Machine-learning estimates for possibly hypothetical materials (not simulated directly)

compound & theory & remark & n-SBH [eV] \\
\hline
Pnma MoO$_3$(100) contacted by I4/m Hf$_5$Te$_4$(110) & ML-r2SCAN+rVV10 with HSE06 band edges & this method failed a lab check & 0.27 \\
Pm-3m HoRh(110) on P63mc GaN(11-20) & ML-r2SCAN+rVV10 with HSE06 band edges & this method failed a lab check; 4f levels left out & 1.03 \\
Ibam SiSe$_2$(100) contacted by Pm$\bar{3}$m Ni$_3$Ge(111) & ML-r2SCAN+rVV10 with HSE06 band edges & this method failed a lab check & 0.65 \\
F$\bar{4}$3m GaSb(100) contacted by Fd$\bar{3}$m TiW(100) [bcc (100)], coincidence cell 2 & ML-r2SCAN+rVV10 with HSE06 band edges & this method failed a lab check & 0.51 \\
Fm-3m Rh2P(100) on Im-3 IrP3(100) & ML-r2SCAN+rVV10 with HSE06 band edges & this method failed a lab check & 1.15 \\
Fm-3m Co2MnGe(110) on Pnma Ca2Sn(001) & ML-r2SCAN+rVV10 with HSE06 band edges & this method failed a lab check & 0.44 \\
P63/mmc Ti(0001) on Pa-3 SrN2O6(111) & ML-r2SCAN+rVV10 with HSE06 band edges & this method failed a lab check & 0.97 \\
Fm-3m InTe(100) on R-3c LaAlO3(01-12) & ML-r2SCAN+rVV10 with HSE06 band edges & this method failed a lab check & 2.50 \\
R$\bar{3}$m NaScO$_2$(10$\bar{1}$4) contacted by Cmcm TiSi$_2$(010), coincidence cell 2 & ML-r2SCAN+rVV10 with HSE06 band edges & this method failed a lab check & 1.53 \\
R$\bar{3}$m RbTbS$_2$(10$\bar{1}$4) contacted by Cmcm TiSi$_2$(021) & ML-r2SCAN+rVV10 with HSE06 band edges & this method failed a lab check; 4f levels left out & 0.99 \\
I4/mcm CuAl2(101) on P41212 TeO2(100) & ML-r2SCAN+rVV10 with HSE06 band edges & this method failed a lab check & 1.51 \\
P4$_3$2$_1$2 SiO$_2$(100) contacted by Fm$\bar{3}$m Ag(111) & ML-r2SCAN+rVV10 with HSE06 band edges & this method failed a lab check & 3.82 \\
Fm-3m ThP(100) on F-43m GaSb(111)A & ML-r2SCAN+rVV10 with HSE06 band edges & this method failed a lab check & 0.46 \\
R$\bar{3}$m Ba$_3$V$_2$O$_8$(01$\bar{1}$2) contacted by Pm$\bar{3}$m HfRu(100) & ML-r2SCAN+rVV10 with HSE06 band edges & this method failed a lab check & 0.81 \\
F$\bar{4}$3m ZrCoBi(100) contacted by Fm$\bar{3}$m Cu(100) & ML-r2SCAN+rVV10 with HSE06 band edges & this method failed a lab check & 0.48 \\
Fm$\bar{3}$m CrN(100) contacted by Fm$\bar{3}$m PaAs(100) & ML-r2SCAN+rVV10 with HSE06 band edges & this method failed a lab check & 0.42 \\